Estimated by a model fitted to DFT

beta-silicon nitride [#176], substitutional tin on the silicon site adjacent to substitutional tellurium on the nitrogen site
functional: ML-estimated DFT-HSE06
remark: shallow levels aren't counted
(+2/+1) level relative to the valence band maximum: 0.51 eV

gallium antimonide, substitutional sulfur on the antimony site adjacent to an interstitial hydrogen atom
functional: ML-estimated DFT-HSE06
remark: shallow levels aren't counted
(+2/0) level relative to the valence band maximum: 0.11 eV

α-quartz SiO2 [P3221], Li on Si's site next to interstitial F
functional: ML-DFT-HSE06
remark: shallow levels aren't counted
(-2/-3) level relative to the valence band maximum: 4.84 eV

wurtzite GaN [P63mc], Sc on Ga's site next to Ta on Ga's site
functional: surrogate DFT-HSE06
remark: shallow levels aren't counted
(+2/+1) level relative to the valence band maximum: 2.44 eV

zircon-type hafnium silicate, substitutional tellurium on the oxygen site adjacent to an interstitial manganese atom
functional: ML-DFT-HSE06
remark: shallow levels aren't counted
(+6/+4) level relative to the valence band maximum: 0.52 eV

β-gallium(III) oxide, substitutional sulfur on the oxygen site adjacent to substitutional silicon on the oxygen site
functional: ML-DFT-HSE06
remark: shallow levels aren't counted
(+6/+4) level relative to the valence band maximum: 1.03 eV

monoclinic hafnia, substitutional barium on the hafnium site adjacent to an interstitial carbon atom
functional: ML-DFT-HSE06
remark: shallow levels aren't counted
(0/-1) level relative to the valence band maximum: 3.38 eV

rutile TiO2 [P42/mnm], Cu on Ti's site next to Sr on Ti's site
functional: ML-predicted DFT-HSE06
remark: shallow levels aren't counted
(-3/-4) level relative to the valence band maximum: 1.5 eV

hexagonal lanthana [#164], substitutional chlorine on the oxygen site adjacent to substitutional germanium on the lanthanum site
functional: ML-estimated DFT-HSE06
remark: shallow levels aren't counted
(+4/+2) level relative to the valence band maximum: 0.42 eV

zinc telluride, substitutional germanium on the zinc site adjacent to an interstitial nickel atom
functional: ML-estimated DFT-HSE06
remark: shallow levels aren't counted
(+2/0) level relative to the valence band maximum: 0.77 eV

α-Al2O3 [R-3c], La on Al's site next to interstitial Cu
functional: surrogate DFT-HSE06
remark: shallow levels aren't counted
(+3/+2) level relative to the valence band maximum: 0.93 eV

zinc selenide, substitutional copper on the zinc site adjacent to substitutional scandium on the zinc site
functional: ML-DFT-HSE06
remark: shallow levels aren't counted
(+1/0) level relative to the valence band maximum: 0.25 eV